Machine-learning estimates for possibly hypothetical materials.

orthorhombic Mn2GeO6 [P2_12_12]; ML-hybrid DFT (HSE06); estimated band gap: 2.51 eV